Formula	Symmetry	Case	Method	Surface energy [J/m2]
Sr-Ca-Ag compound SrCaAg$_{2}$	C2/m	(20$\bar{1}$) surface plane	ML-r2SCAN	0.51
Y-Mg-In compound YMgIn$_{12}$	Cm	(001) surface plane	ML-r2SCAN+rVV10	0.59
Ti$_{4}$AlN$_{3}$ MAX phase	-	(10$\bar{1}$0) surface plane	ML-PBEsol	2.06
Sr$_{5}$O$_{4}$S	Immm	(001) surface plane	ML-r2SCAN+rVV10	0.70
mercury cesium iodide HgCsI$_{2}$	Pmma	(201) surface plane	ML-r2SCAN+rVV10	0.20
gallium copper molybdenum oxide GaCu$_{7}$MoO$_{7}$	C2/m	(10$\bar{1}$) surface plane	ML-r2SCAN	0.62
Zr-Sc compound ZrSc$_{2}$	P$\bar{1}$	(21$\bar{2}$) surface plane	ML-r2SCAN+rVV10	1.58
TiCo4Be3	P4/mmm	(101) surface	ML-r2SCAN	2.92
ZnAgP	P63/mmc	(11-24) surface	ML-r2SCAN	0.40
Li$_{4}$NaTiWO$_{3}$F$_{9}$	Pm	(11$\bar{1}$) surface plane	ML-r2SCAN	0.34
Zr-Cd-Al compound ZrCdAl$_{2}$	P4/mmm	(103) surface plane	ML-r2SCAN	1.55
Hf6C5As2	R-3m	(10-11) surface	ML-r2SCAN	1.95
Y-Fe compound YFe$_{2}$	C2/c	(113) surface plane	ML-r2SCAN	1.50
CaAuTiNbO$_{6}$	R3	(01$\bar{1}$5) surface plane	ML-r2SCAN	0.86
Y-Al-Ni-Rh compound Y$_{3}$AlNi$_{2}$Rh$_{3}$	Pnma	(210) surface plane	ML-r2SCAN	1.56
Mo-Ni-Ir compound MoNiIr	Imm2	(312) surface plane	ML-r2SCAN	2.79
Fe-Ni compound FeNi	P4/mmm	(001) surface plane	ML-r2SCAN	2.63
magnesium mercury antimonide MgHgSb$_{2}$	P2$_{1}$/c	(010) surface plane	ML-r2SCAN	0.34
Fe-Cu-Be-Al compound Fe$_{2}$CuBe$_{2}$Al	Pmma	(111) surface plane	ML-r2SCAN	2.26
HfW7O12	Cm	(001) surface	ML-PBEsol	1.33
Ti-V-Pd compound TiVPd$_{14}$	P4/mmm	(101) surface plane	ML-r2SCAN	1.78
rubidium cerium manganese selenide RbCeMnSe$_{3}$	Cmcm	(010) surface plane	ML-r2SCAN+rVV10	0.35
thallium(III) chloride	P$\bar{3}$c1	(0001) surface plane	ML-r2SCAN+rVV10	0.09
actinium iron germanide AcFeGe$_{3}$	Pm$\bar{3}$n	(100) surface plane	ML-r2SCAN	0.85